Predictions of a model fitted to DFT for known or invented materials (not calculations)

| Crystal | Functional | Remark | n-type Schottky barrier [eV] |
|---|---|---|---|
| Au3Zn on ZnS(001) | ML-r2SCAN with HSE06 band edges | this method failed a lab check | 1.6 |